Values estimated by a neural network (not first-principles results).

crystal, space group, theory, resistivity times mean free path along worst axis [×10⁻¹⁶ Ω m²]
Zn4Mn3Ni, No. 139, ML-r2SCAN, 15.0
Hf2Ta3CuMoIr, Amm2, ML-r2SCAN, 21.0